Values estimated by a neural network for possibly hypothetical materials (not simulated directly).

Calculations on amorphous nickel-phosphorus-nitrogen (67 at.% Ni, 9 at.% P and 24 at.% N) with ML-DFT-r2SCAN (remark: a learned potential made the glass) yield a density of 7.18 g/cc.